{"formula": "amorphous SiO2/HfO2 gate stack with 75% Nb–25% In oxide dipole layer", "xc": "ML-r²SCAN", "remark": "a learned potential made the glass; this method failed a lab check; the HfO2 is largely crystalline", "threshold shift [V]": -0.177}
{"formula": "AlCl5GaH4IS2", "sg": "P1, No. 1", "xc": "ML-r²SCAN+rVV10", "shear modulus [GPa]": 4.60}
{"formula": "Al2LiO8V3", "sg": "R-3m, No. 166", "case": "(01-12) slab", "xc": "ML-r²SCAN", "ionization potential [eV]": 4.04}
{"formula": "NdPt5Ni", "sg": "Cmcm", "case": "(001) surface", "xc": "ML-r²SCAN", "adsorption energy of O by r2SCAN [eV]": 0.17}